- In0.375Ga0.625P/Ga0.75Al0.25P on AlAs(001): ML-HSE06+SOC (remark: this method failed a lab check) band offset VBM(first layer) − VBM(second layer) 0.0 eV
- CdSe/InAs0.5625P0.1875Sb0.25 heterojunction, strained to GaSb (001): ML-HSE06+SOC (remark: this method failed a lab check) band offset VBM(first layer) − VBM(second layer) -1.0 eV
- CdMgSe (75% Cd)/In0.75Al0.25As0.5625Sb0.4375 heterojunction, strained to In0.875Ga0.125As0.1875P0.8125 (110): ML-HSE06+SOC (remark: this method failed a lab check) band offset VBM(first layer) − VBM(second layer) -1.5 eV
- ZnSe/ZnSTe (50% Te) heterojunction, strained to Si0.75Ge0.25 (001): ML-HSE06+SOC (remark: this method failed a lab check) band offset VBM(first layer) − VBM(second layer) -0.5 eV